Crystal & Symmetry & Case & Functional & Work function [eV] \\
\hline
(110) TiMn$_{4}$Al$_{3}$ surface & P4/mmm, tetragonal & - & ML-r2SCAN+rVV10 & 4.49 \\
(100) MgAu surface & Pnma, orthorhombic & - & ML-RPBE & 3.59 \\
(100) TiW$_{4}$Mn$_{5}$ surface & Cmmm, orthorhombic & - & ML-r2SCAN & 4.59 \\
NiSi2Sb & P-3 & (3-2-11) surface & ML-r2SCAN & 4.62 \\